To the reader: each result here is what a machine-learned model estimates the named functional would give, not a calculation or measurement. Some random noise has been added.

With ML-HSE06, the E<sub>b</sub> for neutral pair from neutral constituents (positive if bound) for a S-on-O substitution paired with a vanadium-on-Ti substitution in rutile (TiO<sub>2</sub>) is 0.27 eV.
The ML-HSE06 number for the E<sub>b</sub> (isolated defects minus complex) for neutral pair from neutral constituents of the complex formed by an aluminum-site vacancy and copper on the lanthanum site in rhombohedral AlLaO<sub>3</sub> (R-3c, No. 167) is -0.1 eV.
Checked the ML-HSE06 binding energy (positive if they attract) (between neutral defects) for the boron–fluorine complex (B_i–F_N) in zincblende BN and got 1.3 eV.
Applied to a Bi atom occupying an O lattice site next to a W atom occupying a La lattice site in A-lanthanum(III) oxide, ML-HSE06 gives the Eb for neutral defects (isolated defects minus complex) as 1.5 eV.
Our ML-HSE06 estimate of the binding energy Eb (neutral pair from neutral constituents, > 0 is attractive) for the complex formed by Sc replacing Al and As replacing Al (ScAl–AsAl) in θ-aluminum oxide is 1.1 eV.
The ML-HSE06 value of the binding energy for neutral pair from neutral constituents (> 0 is attractive) for a Cr–vacancy defect pair (Cr<sub>i</sub>–V<sub>C</sub>) in 4H-SiC is about 3.86 eV.
